## Sr4CaO5 (I4/m, no. 87), at 300 K
ML-r²SCAN results
isotopically pure lattice thermal conductivity: 6.6 W/(m K)

## CaMgZn2O4 (I-42m)
ML-r²SCAN results
mean lattice thermal conductivity with one isotope of each element at 300 K by the Boltzmann equation in r2SCAN: 13.4 W/(m K)